Estimates from a network trained on simulations for known or invented materials

Calculations on U4CdN3 (uranium cadmium nitride) (space group P63/mmc, no. 194) with ML-r²SCAN yield a plasma frequency of 2.10 eV.

With ML-r²SCAN, we obtain for InTaF3 (space group P1) a plasma frequency of 2.50 eV.

With ML-r2SCAN+rVV10, we obtain for La6SbAs2S3 (space group C2/m) a plasma frequency of 3.36 eV.

With ML-r²SCAN, we obtain for intermetallic La2Al7AgAu7 (space group P-6, no. 174) a plasma frequency of 4.06 eV.

Calculations on intermetallic AuGaAl4 (space group Cmcm, no. 63) with ML-r²SCAN yield a plasma frequency of 6.04 eV.

With ML-r²SCAN, we obtain for Be9Fe4B3Mo2 (space group C2/m, no. 12) a plasma frequency of 2.47 eV.

With ML-r²SCAN, we obtain for Y2IrCu3Ge4 (yttrium iridium copper germanide) (space group P-4m2, no. 115) a plasma frequency of 4.43 eV.

With ML-r²SCAN, we obtain for intermetallic Ir3CoGa4 (space group P4/mmm, no. 123) a plasma frequency of 4.44 eV.

With ML-r2SCAN+rVV10, we obtain for KAgBr3 (potassium silver bromide) (space group P3m1, no. 156) a plasma frequency of 2.42 eV.

With ML-r²SCAN, we obtain for Sr2Ru2As2N (space group C2/m, no. 12) a plasma frequency of 3.00 eV.

Calculations on LiCaMg6Sn5Ru6 (space group Cmcm, no. 63) with ML-r²SCAN yield a plasma frequency of 2.62 eV.

Calculations on RbTiFe5SiB2 (space group Cmc21, no. 36) with ML-r²SCAN yield a plasma frequency of 2.10 eV.

With ML-r²SCAN, we obtain for Ca2Hf8Zr6C3N9 (space group P4mm, no. 99) a plasma frequency of 3.56 eV.

Calculations on intermetallic LaPdTl (space group C2/m, no. 12) with ML-r²SCAN yield a plasma frequency of 3.18 eV.

Calculations on LiPr2Ni2 (space group Immm) with ML-r²SCAN yield a plasma frequency of 3.58 eV.

With ML-r²SCAN, we obtain for intermetallic CuZnGa (space group P4/nmm, no. 129) a plasma frequency of 8.47 eV.

With ML-r²SCAN, we obtain for Ir3Te2 (space group Pnma) a plasma frequency of 2.75 eV.

With ML-r²SCAN, we obtain for intermetallic TiMoAl2 (space group P4/mmm, no. 123) a plasma frequency of 4.86 eV.

Calculations on intermetallic Ir2ZnSn (space group Fm-3m, no. 225) with ML-r²SCAN yield a plasma frequency of 5.25 eV.

With ML-PBEsol, from the Fermi surface, we obtain for In2Co6SiRu3 (space group I4mm, no. 107) a mean plasma frequency of 3.54 eV.

Calculations on MoGaGe (molybdenum gallium germanide) (space group R3m, no. 160) with ML-r²SCAN yield a plasma frequency of 3.74 eV.

Calculations on Zr2NTe (space group R3m, no. 160) with ML-r²SCAN yield a plasma frequency of 4.58 eV.

Calculations on intermetallic Ir7Pt4Ga (space group P-1, no. 2) with ML-r²SCAN yield a plasma frequency of 3.90 eV.

Calculations on Np2NbSeS (space group Pm, no. 6) with ML-r2SCAN+rVV10 yield a plasma frequency of 2.04 eV.

Calculations on CrMnAs2 (chromium manganese arsenide) (space group Pmn21, no. 31) with ML-r²SCAN yield a plasma frequency of 3.23 eV.

With ML-r²SCAN, we obtain for MgTi2Se3 (magnesium titanium selenide) (space group P4/mmm, no. 123) a plasma frequency of 1.54 eV.

Calculations on Co3Al3Si (cobalt aluminum silicide) (space group R-3m, no. 166) with ML-r²SCAN yield a plasma frequency of 4.60 eV.

With ML-r²SCAN, we obtain for intermetallic Na2ZnIn3 (space group Cm, no. 8) a plasma frequency of 4.37 eV.

Calculations on intermetallic Sr3Cu (space group P6/mmm, no. 191) with ML-r2SCAN+rVV10 yield a plasma frequency of 2.60 eV.

With ML-r²SCAN, we obtain for BaYMg4Si4 (barium yttrium magnesium silicide) (space group P-31m, no. 162) a plasma frequency of 2.95 eV.

Calculations on intermetallic CaSn3Au2 (space group Pmc21, no. 26) with ML-r²SCAN yield a plasma frequency of 3.76 eV.

Calculations on BePtAs (beryllium platinum arsenide) (space group P42/mmc, no. 131) with ML-r²SCAN yield a plasma frequency of 5.54 eV.